Estimates, from a fitted model

As discussed, the ML-estimated band gap of RbSmGeTe<sub>4</sub> is 0.99 eV.

As discussed, the ML-estimated band gap of Pb0.75Ge0.25Se (Fm-3m) is 0.17 eV.

As discussed, the ML-estimated band gap of Al<sub>3</sub>InN<sub>4</sub> is 3.97 eV.